ML-r2SCAN+U predicts that MnMoO4 (P21) has a bulk modulus B of 99 GPa. ML-HSE06 predicts that cubic ordered Hf0.75Ti0.25PtSn (P-43m, #215) has an estimated bandgap of 1.22 eV. ML-HSE06 predicts that orthorhombic Te5 Zr6 (Amm2, #38) has an estimated bandgap of 0.00 eV. ML-r2SCAN with HSE06 band edges predicts that an As-for-O substitution (AsO) in tetragonal Bi1 Cl2 La1 O2 (P4mm, #99) (remark: further charges may be stable) has a (0/-) acceptor level above the valence band of 2.36 eV. ML-r2SCAN+rVV10 gives amorphous Ge12S59Se29 (remark: a learned potential made the glass) a Young's modulus of 10.8 GPa. ML-r2SCAN gives rhombohedral Mg2 Pd1 Sn3 (R-3m, #166) a Drude plasma frequency of 5.67 eV. ML-r2SCAN with HSE06 band edges gives a Fe-for-Hf substitution (FeHf) in monoclinic hafnium(IV) oxide (HfO2) (P21/c, #14) (remark: further charges may be stable) a (0/-) acceptor level above the valence band of 1.19 eV. ML-r2SCANh predicts that cubic Mn2 O25 Rh14 Zr1 (Ia-3, #206) has a static εr of 15.1. ML-r2SCAN gives the CoMg/a-HfO2 interface (remark: a learned potential made the glass) an unrelaxed Wad of 1.93 J/m2. ML-r2SCAN predicts that cubic Dy4 Pd1 Si3 (F-43m, #216) has a heat of formation of -0.82 eV/atom. ML-r2SCAN predicts that L12 TbTl3 has a heat of formation of -0.32 eV/atom. ML-r2SCAN+rVV10 with HSE06 band edges gives monolayer GeSe on Ti(0001) (remark: this method failed a lab check) an electron injection barrier of 1.15 eV.